Surrogate-model predictions

Crystal & System & Method & Remark & (2+/0) CTL above the VBM [eV] \\
\hline
m-hafnium dioxide & hydrogen at an interstitial site paired with copper at an interstitial site & ML-estimated hybrid DFT (HSE06) & shallow levels aren't counted & 3.64 \\